Surrogate-model predictions for known or invented materials:

ML-r²SCAN on a learned potential's paths run on Sc4FBi in P2/m, Sc diffusion via vacancies, path: the easiest finished: barrier height for migration = 0.91 eV
ML-r2SCAN meta-GGA run on K8Na9Li3In4O16 in Pnnm finished: m_h* = 10.5 m_0